Surrogate-model predictions

## film of Hf₅Te₄(100) on RuO₂(100)
estimated r2SCAN+rVV10 results
work of separation: 2.77 J/m²

## film of KTaO₃(110) on XeF₄(102̄)
estimated r2SCAN+rVV10 results
work of separation: 1.86 J/m²

## film of Pd₂Si(112̄1) on Hf₃AlN(001)
estimated r2SCAN+rVV10 results
work of separation: 3.44 J/m²